Machine-learning estimates, not calculations

## monoclinic HfO2 in P21/c, Al on Hf's site next to a vacancy of Hf
estimated HSE06 results
binding energy (positive if they attract) (Al_Hf(-1) + v_Hf(-4) → Al_Hf–v_Hf(-5)): -0.01 eV

## sinoite (N₂OSi₂), Ti–Cl complex (Ti_Si–Cl_N)
ML-estimated HSE06 results
remark: shallow levels aren't counted
transition level above valence band (+2/+1): 2.72 eV

## 2H-Se₂W, Na–Mg complex (Naᵢ–Mg_W)
ML-predicted HSE06 results
binding energy (positive if they attract) (Mg_W(-3) + Na_i(+1) → Mg_W–Na_i(-2)): 1.26 eV

## α-quartz O₂Si, F–As complex (F_O–As_O)
surrogate HSE06 results
binding energy (positive if they attract) (between neutral defects): 4.18 eV